{"formula": "hafnium pyrovanadate (HfV2O7)", "sg": "Pa-3", "case": "substitutional Sc impurity at the Hf site, in the growth that favours it most", "xc": "ML-r2SCAN with HSE06 band edges", "remark": "further charges may be stable", "defect formation energy with EF halfway between the VBM and CBM [eV]": 1.15}